Estimates for ideal, clean interfaces

We ran ML-predicted r2SCAN+rVV10 on Ca<sub>2</sub>Ge (001) on a hexagonal Si<sub>3</sub>N<sub>4</sub> (10-10) substrate and found that its work of separation (WoS) is 2.85 J/m^2.